# ML estimates for materials that may not exist (not calculations)

## TiNb5SnTe [Pmm2]
ML-r2SCAN+rVV10 results
elastic modulus: 165 GPa

## LuAlF6 [Fm-3m, No. 225]
ML-DFT (r2SCAN) results
Poisson's ratio: 0.303

## SbReO4 [Cmcm, No. 63]
ML-DFT (r2SCAN) results
absorption cross section per particle volume (C_abs/V) for a small sphere immersed in water, 700 to 1350 nm: 9.5 μm²/μm³

## Sr2IrAuSe2O10 [P-1, No. 2]
ML-DFT (r2SCAN) results
shear wave velocity: 1.98 km/s